# Output of a DFT surrogate for known or invented materials

With ML-r2SCAN, we obtain for Na₂Pt₂Ge [P-3m1] an intraband plasma frequency of 5.61 eV. With ML-r²SCAN+rVV10, we obtain for Y₆RhSi₂Se₃ [C2/m] an intraband plasma frequency of 2.27 eV. With ML-r2SCAN, we obtain for SrCa₄GeN₃ [P6₃/mmc] an intraband plasma frequency of 2.27 eV. With ML-r2SCAN, we obtain for Sr₂Cd₁₇ [R-3m] an intraband plasma frequency of 4.24 eV. With ML-r2SCAN, we obtain for Ga₄IrPd₂Ru [Ibam] an intraband plasma frequency of 4.50 eV. Calculations on Ba8PtAu3 [C222] with ML-r2SCAN yield an intraband plasma frequency of 1.94 eV. Calculations on Ag4TeS [Pmm2] with ML-r2SCAN yield an intraband plasma frequency of 1.07 eV. Calculations on Tm₂Rh₂In [P4/mbm] with ML-r2SCAN yield an intraband plasma frequency of 3.74 eV.